Estimated by a model fitted to DFT

| crystal | method | ideal work of separation (W_sep) [J/m2] |
|---|---|---|
| P63/mmc Er(0001) on P63/mmc V2GaC(0001) | ML-estimated r2SCAN+rVV10 | 3.63 |
| Pmmm KAuO2(011) on R3c LiNbO3(11-20) | ML-estimated r2SCAN+rVV10 | 0.87 |